Estimates for ideal, clean interfaces

formula, theory, remark, work of separation [J/m²]
PdCu3(100) deposited on SnO(001), surrogate r²SCAN+rVV10, this method failed a lab check: work of separation, 1.9
Mo(110)/Li-terminated LiAlO2(101) (γ-LiAlO2 structure) interface, surrogate r²SCAN+rVV10, this method failed a lab check: a work of adhesion's change between two substrates, 0.9
P63/mmc Sr(0001) on P21/c Ba2TiO4(001), surrogate r²SCAN+rVV10, this method failed a lab check: work of separation, 0.8
Au(100) deposited on Hf(0001), surrogate r²SCAN+rVV10, -, 4.4
NaLuS2(10-14) deposited on ZrGeTe4(010), surrogate r²SCAN+rVV10, -, 0.3
Pm-3m Pd3Sn(111) on Pm-3m TmAu(110), surrogate r²SCAN+rVV10, -, 2.9
Mg(0001)/TiSi-terminated Ti5Si3(0001) (Mn5Si3 structure) interface, surrogate r²SCAN+rVV10, "this method has passed no lab check, and failed one on pairs that react", 1.8
YbPd(110) deposited on HgCdTe2(112) [zincblende (110)], surrogate r²SCAN+rVV10, this method failed a lab check: work of separation, 1.7